formula & functional & remark & W$_{sep}$ [J m-2] \\
\hline
P63/mmc CrSb(10-11) on F-43m InP(110) & ML-r2SCAN+rVV10 & this method failed a lab check & 1.61 \\
Pmmn TaNi3(010) on P63mc InN(10-10) & ML-r2SCAN+rVV10 & this method failed a lab check & 3.37 \\
tetragonal TiAlN$_{2}$(001) [rock salt (100)]/cubic ThN(100) stack & ML-r2SCAN+rVV10 & this method failed a lab check & 1.87 \\
hexagonal Tc(0001)/cubic HfN(100) stack & ML-r2SCAN+rVV10 & this method failed a lab check & 3.30 \\
cubic ZnSe(110)/1T'-MoTe$_{2}$(001) stack & ML-r2SCAN+rVV10 & this method failed a lab check & 0.26 \\
P-6m2 MoC(11-20) on P-3m1 CaMg2Bi2(0001) & ML-r2SCAN+rVV10 & this method failed a lab check & 2.00 \\
hexagonal WC(10$\bar{1}$0)/cubic PbSe(110) stack & ML-r2SCAN+rVV10 & this method failed a lab check & 0.99 \\
tetragonal TiAl(110)/cubic MgSe$_{2}$(100) stack & ML-r2SCAN+rVV10 & this method failed a lab check & 2.34 \\
rhombohedral SrNiF$_{6}$(11$\bar{2}$0)/trigonal GeO$_{2}$(10$\bar{1}$0) stack & ML-r2SCAN+rVV10 & this method failed a lab check & 1.04 \\
Heusler Co$_{2}$MnSn(100)/TeOSe(001) [P4/nmm] stack & ML-r2SCAN+rVV10 & this method failed a lab check & 2.32 \\
hexagonal GaN(10$\bar{1}$0)/wurtz-stannite Cu$_{2}$CdSiSe$_{4}$(010) stack & ML-r2SCAN+rVV10 & this method failed a lab check & 0.82 \\
P-3m1 Sm2O2S(0001) on Pnma SrGd2O4(100) & ML-r2SCAN+rVV10 & this method failed a lab check & 0.87 \\
cubic ZrRu(100)/cubic TiC(100) stack, coincidence cell 2 & ML-r2SCAN+rVV10 & this method failed a lab check & 4.03 \\
cubic ScPd$_{3}$(100)/cubic YP(100) stack & ML-r2SCAN+rVV10 & this method failed a lab check & 2.46 \\
cubic RuAl(110)/tetragonal BaSrTi$_{2}$O$_{6}$(100) [perovskite (110)] stack & ML-r2SCAN+rVV10 & this method failed a lab check & 1.60 \\
cubic TiC(100)/tetragonal Sn(101) stack & ML-r2SCAN+rVV10 & this method failed a lab check & 1.38 \\